Machine-learning estimates, not calculations

Crystal & Method & Remark & Ideal work of separation [J/m²] \\
\hline
Pt(111) in contact with rutile-structured GeO$_2$(100) & ML-estimated r2SCAN+rVV10 & this method failed a lab check: a work of adhesion's change between two substrates & 0.51 \\
PtSe$_2$(0001) on a monoclinic MoO$_2$(100) substrate & ML-estimated r2SCAN+rVV10 & - & 0.5 \\
Pd(100) on a CuRhO$_2$(01$\bar{1}$2) substrate & ML-estimated r2SCAN+rVV10 & this method failed a lab check: work of separation & 2.3 \\
I41/amd Sn(110) on R-3m BaTiF6(11-20) & ML-estimated r2SCAN+rVV10 & this method failed a lab check: work of separation & 0.26 \\
P21/m PbTi3O7(001) on P4mm PbTiO3(100) & ML-estimated r2SCAN+rVV10 & - & 1.45 \\
hexagonal Co(10$\bar{1}$0) on an AlTi$_4$N$_3$(0001) substrate & ML-estimated r2SCAN+rVV10 & - & 5.27 \\
Ni$_3$N(10$\bar{1}$1) on a K(110) substrate & ML-estimated r2SCAN+rVV10 & - & 1.31 \\
AlAs(111)A on a BaMg$_2$Sb$_2$(0001) substrate & ML-estimated r2SCAN+rVV10 & - & 1.03 \\
Ce(001) in contact with Sr-terminated SrZrO$_3$(010) & ML-estimated r2SCAN+rVV10 & this method failed a lab check: a work of adhesion's change between two substrates & 1.22 \\
Ni$_2$Si(001) on a CaPtF$_6$(11$\bar{2}$0) substrate & ML-estimated r2SCAN+rVV10 & this method failed a lab check: work of separation & 1.57 \\
WC(10$\bar{1}$0) on a SrAg$_5$(0001) substrate & ML-estimated r2SCAN+rVV10 & - & 2.64 \\
Ca$_3$BN$_3$(110) on a NaBiO$_3$(0001) substrate & ML-estimated r2SCAN+rVV10 & - & 1.26 \\